Note: every value here is a machine-learned estimate of the named method's result; none was calculated or measured. Some random noise has been added.

If ML-predicted r2SCAN is used for the Cu(111)-on-RuO2(100) (rutile structure) interface carrying 3.6 atoms of Mn per square nanometre (remark: not checked against measurements), the resulting work of separation after relaxation is about 1.33 J/m².
Result for the Ni_i defect at the junction of PtGe and Si(111) (remark: an idealized interface), ML-predicted r2SCAN level, segregation energy (dopant energy at the best interface site minus that inside the semiconductor): -1.4 eV.
This section concerns an interstitial Li atom at the plane of contact between Nb and Si(110) (remark: an idealized interface), whose dopant segregation energy in ML-predicted r2SCAN is -0.4 eV.
If you need the pairing energy (isolated neutral defects minus neutral pair, positive if bound) for the nearest-neighbour configuration of one Ag atom in an interstitial position and a single Ru interstitial in In2O3, ML-predicted HSE06 gives about -0.3 eV.
With exchange and correlation described by ML-predicted r2SCAN, the minimum segregation energy (interface minus semiconductor interior, at the most favourable site) for the BaGe6/Si(110) heterointerface hosting the H_i defect (remark: an idealized interface) is -0.8 eV.
The entry for Tm (hcp) on SiGe(110) with a substitutional S atom at the interface (remark: an idealized interface) records the ML-predicted r2SCAN segregation energy (energy change on moving the dopant from inside the semiconductor to its most stable interface site) as -3.7 eV.
Density functional theory with ML-predicted r2SCAN puts the interfacial segregation energy (energy at the preferred interface site, taking the semiconductor interior as zero) for B on a host lattice site at the buried interface of W (bcc)-covered Ge(110) (remark: an idealized interface) at -0.9 eV.
For the defect-pair binding energy (all species neutral, positive for attraction) of Al occupying one W site in the first coordination shell of Cl at an interstitial site in bulk 2H-WSe2, ML-predicted HSE06 yields 1.5 eV.
Within the ML-predicted r2SCAN approximation, the segregation energy (energy change on moving the dopant from inside the semiconductor to its most stable interface site) for a substitutional As atom at the junction of NbNi3 and SiGe(001) (remark: an idealized interface) takes the value -1.2 eV.
Note on the Au interstitial held at a complex of one vacancy and four Sn on adjoining lattice sites in Si (Fd-3m) (remark: all defects neutral): incremental interstitial binding energy with ML-predicted HSE06 is 2.5 eV.
The ML-predicted HSE06 binding energy (drop in energy from two distant neutral defects to one neutral pair) for one Ta atom adsorbed on the sheet and one vanadium atom adsorbed on the sheet side by side in monolayer WSe2 is about 2.3 eV.
At the ML-predicted HSE06 level, the interstitial trapping energy (energy before capture minus energy after, neutral charge states throughout) for a vacancy whose nearest neighbours include four Bi in germanium after capturing interstitial O is about 0.2 eV.
Entry for the Nb_i defect immediately neighbouring one Li atom in place of a host Ga atom in wurtzite GaN: ML-predicted HSE06 defect binding energy (pair and separate parts all uncharged, positive means bound) = 7.9 eV.
For the interfacial segregation energy (energy at the preferred interface site, taking the semiconductor interior as zero) for an interface between ScAg (relaxed from COD 1509537) and Si(110) containing Mg on the Si sublattice (remark: an idealized interface), the ML-predicted r2SCAN value is -2.4 eV.
Density functional theory with ML-predicted r2SCAN+rVV10 puts the relaxed adhesion energy (work per area to split the interface, minimized over which surface keeps the impurity) for an overlayer of W(110) on TaN-ended ε-Fe2N-type Ta2N(10-11) with Ti impurities at 2.1e14 cm⁻² at the buried interface (remark: this method has passed no lab check, and failed one on pairs that react) at 4.09 J/m².
If ML-predicted HSE06 is used for the Ni interstitial with F substituting for Ge as its nearest neighbour in germanium, the resulting neutral-pair binding energy is about 2.06 eV.
[ML-predicted r2SCAN] The segregation energy (energy change on moving the dopant from inside the semiconductor to its most stable interface site) for a single Te atom replacing Ge at an interface site in the Hf5Si3/Ge(001) stack (remark: an idealized interface) is -2.9 eV.
For the association energy (energy released on pairing, with all species neutral) of a pair of adjacent defects in Ge comprising a single Ni interstitial and vanadium on the Ge sublattice, ML-predicted HSE06 yields 1.1 eV.
